Surrogate-model predictions

hexagonal MgB$_2$ (10$\bar{1}$1) grown on bcc W (100) / ML-estimated r2SCAN+rVV10 / work of interfacial separation 4.34 J m⁻²
hexagonal WN (10$\bar{1}$0) grown on orthorhombic Cu$_3$Sn (021) / ML-estimated r2SCAN+rVV10 / work of interfacial separation 1.1 J m⁻²
hexagonal Mo$_2$GaC (10$\bar{1}$0) grown on cubic AlP (110) / ML-estimated r2SCAN+rVV10 (remark: this method failed a lab check: work of separation) / work of interfacial separation 1.09 J m⁻²
cubic Ta$_3$Al$_2$C (100) grown on orthorhombic Ca$_2$Sn (100) / ML-estimated r2SCAN+rVV10 (remark: this method failed a lab check: work of separation) / work of interfacial separation 2.04 J m⁻²
cubic CdS (110) grown on chalcopyrite MgGeAs$_2$ (001) / ML-estimated r2SCAN+rVV10 / work of interfacial separation 1.05 J m⁻²
cubic TiW (100) [bcc (100)] grown on rhombohedral CuInO$_2$ (01$\bar{1}$2) / ML-estimated r2SCAN+rVV10 (remark: this method failed a lab check: work of separation) / work of interfacial separation 2.86 J m⁻²
In (101)/W$_2$C (101) stack / ML-estimated r2SCAN+rVV10 (remark: this method has passed no lab check, and failed one on pairs that react) / work of separation (WoS) 2.55 J m⁻²
Ni(111) on LiGaO2(010) (β-NaFeO2 structure) / ML-estimated r2SCAN+rVV10 (remark: this method failed a lab check: a work of adhesion's change between two substrates) / work of separation (WoS) 1.58 J m⁻²
tetragonal Ti$_5$Se$_4$ (110) grown on hcp Lu (10$\bar{1}$0) / ML-estimated r2SCAN+rVV10 / work of interfacial separation 1.91 J m⁻²
Pm-3m MgAg(100) on F-43m BeS(110) / ML-estimated r2SCAN+rVV10 (remark: this method failed a lab check: work of separation) / work of interfacial separation 0.64 J m⁻²
β′-TaRu (111) grown on hexagonal GaN (11$\bar{2}$0) / ML-estimated r2SCAN+rVV10 (remark: this method failed a lab check: work of separation) / work of interfacial separation 3.67 J m⁻²
marcasite-type CuSe$_2$ (001) grown on hexagonal ZnO (10$\bar{1}$0) / ML-estimated r2SCAN+rVV10 (remark: this method failed a lab check: work of separation) / work of interfacial separation 0.77 J m⁻²